Machine-learning estimates for real and hypothetical materials (not simulated directly):

Ga(H2PO4)3 (R3c)
functional: ML-r²SCAN+rVV10
E_f: -1.81 eV/atom